hexagonal Ca₂Hf₄GaCu (space group No. 194) was studied in ML-r2SCAN, where its T_lum (film thickness 10 nm) equals 26.6 %. Within ML-r2SCAN, trigonal Ho₂ZnIn₃ (space group No. 156) is found to have a T_lum (film thickness 10 nm) of 17.5 %.